# Properties predicted by machine learning for possibly hypothetical materials (not calculations)

OsCrCuSe6 (I-4) by ML-r²SCAN+U -> vibrational free energy (100 K) 25.6 meV/atom
AuIrNiAl3Sc3 (R3m) by ML-r²SCAN -> reflectance (650 nm) 52.9 %
GaRu2Ge (P4/mmm) by ML-r²SCAN -> mean interband ε2 from 800 to 2500 nm 6.4
AlNb4SrO5F2 (P4/mmm) by ML-r²SCAN -> reflectance (633 nm) 37.2 %